Surrogate-model predictions

crystal  functional  remark  work of separation W_sep [J m⁻²]
Fd-3m Bi2Ir2O7(100) on P4/nmm SnO(001)  ML-r2SCAN+rVV10  this method failed a lab check: work of separation  0.6
P-6m2 WC(10-10) on R-3m Sb2Te3(0001)  ML-r2SCAN+rVV10  this method failed a lab check: work of separation  0.6
tetragonal NbAs (001)/hexagonal CaIn₂P₂ (0001) junction  ML-r2SCAN+rVV10  this method failed a lab check: work of separation  2.9
P63/mmc PtSn(10-10) on P-62m CaAgAs(10-10)  ML-r2SCAN+rVV10  this method failed a lab check: work of separation  1.5